Estimates, from a fitted model

Columns: ML-estimated thermal conductivity κ [W/(m K)]; ML-estimated volume per atom [Å³]
CeTeSO2, 1.6 19.05
BGeTe3, 1.6 26.8
Pr3PTe3, 1.0 31.4
FeAgMo4Se6S4, 2.3 19.60
CsBaF3, 1.5 23.5
BiAl3(BS3)4, 1.5 20.3
Ba3Sc2O6, 2.3 16.77
Hg0.41Ba0.59MoO4, 1.7 15.54